Machine-learning estimates, not calculations

According to ML-predicted HSE06, Te on O's site next to Ti on Al's site in α-Al2O3 (remark: shallow levels aren't counted) has a transition level for +3/+2 relative to the VBM of 1.31 eV.